Rough figures, taken from calculations and perturbed at random

crystal & system & functional & remark & result \\
\hline
m-HfO$_{2}$ & ($\mathrm{Lu_{Hf}}$ + $\mathrm{S_{O}}$) complex & approximate hybrid DFT (HSE06) & a level of Lu_Hf–S_O may be missing & E(+/3+) - E$_{VBM}$ 1.79 eV \\
GaN & ($\mathrm{B_{Ga}}$ + $\mathrm{Be_{i}}$) complex & approximate hybrid DFT (HSE06) & - & E$_{b}$ for neutral pair from neutral constituents (energy cost of separating the pair) 1.04 eV \\